Estimated by a model fitted to DFT

With ML-estimated r²SCAN+rVV10, we obtain for a film of hexagonal LaZn5(10-10) on WC-type MoP(10-10) a work of separation of 2.74 J/m^2.
With ML-estimated r²SCAN+rVV10, we obtain for P4/mmm TiAlN2(001) [rock salt (100)] on I-42d CuGaTe2(103) (remark: this method failed a lab check: work of separation) a work of separation of 1.4 J/m^2.
With ML-estimated r²SCAN+rVV10, we obtain for a film of olivine-type BeAl2O4(100) on monoclinic SrAl4O7(100) a work of separation of 1.9 J/m^2.
With ML-estimated r²SCAN+rVV10, we obtain for a film of hexagonal YCu5(10-10) on hexagonal CrSb(0001) a work of separation of 2.37 J/m^2.
With ML-estimated r²SCAN+rVV10, we obtain for a film of cubic PtAl(110) on tetragonal Nb5Si3(100) a work of separation of 3.76 J/m^2.
With ML-estimated r²SCAN+rVV10, we obtain for a film of hexagonal Ni3N(10-11) on hexagonal Ru(10-11) a work of separation of 4.52 J/m^2.
With ML-estimated r²SCAN+rVV10, we obtain for a film of C15 YNi2(100) on tetragonal BaTe3(001) (remark: this method failed a lab check: work of separation) a work of separation of 2.72 J/m^2.
Calculations on C2/m CoGe(110) on P-6m2 ZrTe(10-10) with ML-estimated r²SCAN+rVV10 yield a work of separation of 1.22 J/m^2.
With ML-estimated r²SCAN+rVV10, we obtain for Pnma BaCu2Se2(001) on F-43m SiC(110) a work of separation of 1.96 J/m^2.
Calculations on Pmc21 AlGaN2(100) [wurtzite (11-20)] on R-3c LaAlO3(10-14) with ML-estimated r²SCAN+rVV10 yield a work of separation of 2.16 J/m^2.
Calculations on a film of cubic Nb3Pt(100) on scheelite CaWO4(001) with ML-estimated r²SCAN+rVV10 (remark: this method failed a lab check: work of separation) yield a work of separation of 1.96 J/m^2.
Calculations on a film of bcc Na(100) on rhombohedral MoB2(01-12) with ML-estimated r²SCAN+rVV10 yield a work of separation of 1.57 J/m^2.
With ML-estimated r²SCAN+rVV10, we obtain for P-6m2 NbN(10-10) on P6/mmm ScB2(11-20) a work of separation of 2.81 J/m^2.
With ML-estimated r²SCAN+rVV10, we obtain for a film of hexagonal Pd2Si(11-21) on hexagonal Hf(10-11) a work of separation of 3.99 J/m^2.
With ML-estimated r²SCAN+rVV10, we obtain for a film of tetragonal TiH2(101) on hexagonal WN(0001) a work of separation of 4.19 J/m^2.
With ML-estimated r²SCAN+rVV10, we obtain for a film of orthorhombic BiTi8O7(010) on cubic Li2Te(111) (remark: this method failed a lab check: work of separation) a work of separation of 0.57 J/m^2.
Calculations on Fm-3m ScS(100) on P21/c Pd7Se2(001) with ML-estimated r²SCAN+rVV10 yield a work of separation of 2.09 J/m^2.
Calculations on a film of anti-ThCr2Si2-type Gd2BiO2(001) on tetragonal XeF2(101) with ML-estimated r²SCAN+rVV10 (remark: this method failed a lab check: work of separation) yield a work of separation of 6.23 J/m^2.
Calculations on a film of hexagonal SrAg5(0001) on orthorhombic MgTi2O5(001) with ML-estimated r²SCAN+rVV10 (remark: this method failed a lab check: work of separation) yield a work of separation of 1.11 J/m^2.
Calculations on a film of tetragonal Hf3Te2(001) on tetragonal RbAlF4(001) with ML-estimated r²SCAN+rVV10 (remark: this method failed a lab check: work of separation) yield a work of separation of 0.11 J/m^2.
Calculations on Pmmn Cu3Al(001) on P6222 NbGe2(0001) with ML-estimated r²SCAN+rVV10 yield a work of separation of 3.23 J/m^2.
Calculations on a film of tetragonal YB4(001) on TiSi2(010) [Cmcm] with ML-estimated r²SCAN+rVV10 yield a work of separation of 3.76 J/m^2.
Calculations on a film of tetragonal CoGa3(001) on cubic SrTiO3(100) with ML-estimated r²SCAN+rVV10 (remark: this method failed a lab check: work of separation) yield a work of separation of 1.35 J/m^2.
With ML-estimated r²SCAN+rVV10, we obtain for P63/mcm Ti5Si3(0001) on P63/mmc Ho(0001) a work of separation of 3.15 J/m^2.